Machine-learning estimates, not calculations

[estimated HSE06] bixbyite In2O3 in Ia-3, C on O's site next to interstitial Li: binding energy for E_F pinned at the host's own trapped hole's level = -1.68 eV
[surrogate HSE06] cubic BN, complex of C on the B site and substitutional Sn on the B sublattice: binding energy for C_B(-1) + Sn_B(+1) → C_B–Sn_B(0) = 1.96 eV
[ML-HSE06] cubic GaAs, Al on Ga's site next to Cl on As's site: energy released by the reaction Al_Ga(0) + Cl_As(0) → Al_Ga–Cl_As(0) = 0.36 eV
[ML-HSE06] Hf0.5Zr0.5O2 in hafnia's polar orthorhombic form, with Hf and Zr in alternate (001) planes, Ta on the Zr sublattice with Lu on the Zr sublattice as its nearest neighbour: binding energy for E_F pinned at the conduction band's bottom = -0.36 eV
[estimated HSE06] molybdenite (MoS2) in P63/mmc, Mg on Mo's site next to Sc on Mo's site: pair binding energy (Mg_Mo(0) + Sc_Mo(-1) + h⁺ → Mg_Mo–Sc_Mo(0)) = 0.8 eV
[estimated HSE06] beta-Si3N4 in P63/m, substitutional Ta on the Si site and a vacancy left by a missing N atom side by side: fixed-charge binding energy (q = +1) = 1.77 eV
[ML-predicted HSE06] rutile GeO2 in P42/mnm, vacant Ge site in the first coordination shell of the V_Ge defect: binding energy, neutral complex from neutral partners = 1.62 eV
[ML-HSE06] wurtzite GaN, interstitial Co atom directly beside a single Mo atom replacing Ga: stabilization energy of the pair in Mo_Ga(0) + Co_i(+1) + e⁻ → Mo_Ga–Co_i(0) = 0.84 eV
[ML-predicted HSE06] cuprite Cu2O, single Cd atom replacing Cu next to a vacancy left by a missing O atom: pair binding energy for a Fermi level at mid-gap = 0.56 eV
[estimated HSE06] β-Ga2O3 in C2/m, Cl_O-Li_i complex: binding energy (positive if they attract) (between neutral defects) = -0.35 eV
[surrogate HSE06] diamond cubic Si, nearest-neighbor pair of an extra, interstitial chlorine atom and a palladium atom occupying a silicon site: binding energy for all-neutral constituents = 1.47 eV
[ML-estimated HSE06] 4H-SiC, O_C-Sc_Si complex: E_B (neutral) = 3.86 eV
[ML-estimated HSE06] anatase TiO2 in I41/amd, single Mg atom replacing Ti directly beside the Sn_Ti substitutional defect: binding energy (positive if they attract) (Fermi level at the host's own trapped hole's level) = 0.11 eV
[ML-estimated HSE06] wurtzite ZnO, complex of Ba at a Zn site and a Cu atom at an interstitial site: binding energy (positive if they attract) (Ba_Zn(0) + Cu_i(+1) → Ba_Zn–Cu_i(+1)) = 0.15 eV
[ML-predicted HSE06] monoclinic HfO2, C_Hf substitution next to substitutional W on the Hf sublattice: reaction energy gain for C_Hf(-2) + W_Hf(-1) → C_Hf–W_Hf(-3) = 0.67 eV
[surrogate HSE06] zinc-blende InP, one Zr atom in place of a host In atom with K at an interstitial site as its nearest neighbour: binding energy of the pair in charge state +2 = -0.29 eV
[ML-predicted HSE06] wurtzite AlN in P63mc, first-neighbour pair formed by the Ge-on-Al substitution and As on the N sublattice: Fermi-level-dependent binding energy at the valence band's top = -1.22 eV
[ML-HSE06] cubic diamond (C), Be on C's site next to Be on C's site: fixed-charge binding energy (q = +1) = 4.34 eV
[ML-predicted HSE06] m-ZrO2, C_Zr-F_O pair: energy lowering upon pairing, C_Zr(0) + F_O(+1) → C_Zr–F_O(+1) = 0.7 eV
[ML-estimated HSE06] θ-Al2O3, Ba on Al's site next to N on O's site: binding energy of the +1 complex = 1.79 eV
[ML-predicted HSE06] alpha-SnO, K_i defect next to one C atom in place of a host Sn atom: neutral-state association energy = 0.62 eV
[ML-predicted HSE06] hafnon, HfSiO4, tantalum on the silicon site beside substitutional boron on the hafnium sublattice: fixed-charge binding energy for B_Hf(-1) + Ta_Si(+1) → B_Hf–Ta_Si(0) = 1.33 eV
[estimated HSE06] rhombohedral LaAlO3 in R-3c, complex of a F_O substitution and a Nb_Al substitution: binding energy with the Fermi level at mid-gap = -0.32 eV
[surrogate HSE06] Si2N2O in Cmc21, substitutional F on the N site and the Cu-on-Si substitution side by side: energy lowering upon pairing, Cu_Si(-2) + F_N(0) → Cu_Si–F_N(-2) = 2.85 eV
[surrogate HSE06] zinc-blende CdTe, Zn on the Cd sublattice with Ge substituting for Cd as its nearest neighbour: binding energy at E_F = mid-gap = 0.08 eV
[surrogate HSE06] MgO in Fm-3m, Al_Mg-Zn_Mg complex: pair binding energy at total charge +2 = -0.28 eV
[ML-HSE06] In0.5Ga0.5As, with In and Ga in alternate (001) planes (the real alloy is mostly random), K_In substitutional defect and one Ga atom in place of a host In atom on neighbouring sites: complex binding energy for total charge -2 = 0.13 eV
[ML-HSE06] diamond-cubic Ge in Fd-3m, Mg on Ge's site next to interstitial F: neutral-state association energy = 1.55 eV
[ML-predicted HSE06] rutile SnO2, nearest-neighbour configuration of the K_Sn substitutional defect and Re on the Sn sublattice: pair binding energy for a Fermi level at the conduction band's bottom = 2.09 eV
[ML-estimated HSE06] InGaZnO4 in P2/m, nearest-neighbor pair of a silicon atom occupying a gallium site and hafnium substituting for indium, an ordered alloy: pair binding energy (Hf_In(+1) + Si_Ga(+1) → Hf_In–Si_Ga(+2)) = -0.13 eV